Estimates from a network trained on simulations (not first-principles results)

According to ML-r2SCAN+rVV10 with HSE06 band edges, Zn vacancy in Mg7Al3Zn7Te19 (C2) (in the growth that favours it most) (remark: further charges may be stable) has a defect formation energy at the valence band maximum (q = +1) of 1.54 eV.

According to ML-r2SCAN with HSE06 band edges, F on O's site in PbUO4 (Pbcm) (in the growth that favours it most) (remark: further charges may be stable) has a defect formation energy at the valence band maximum (q = +1) of -1.40 eV.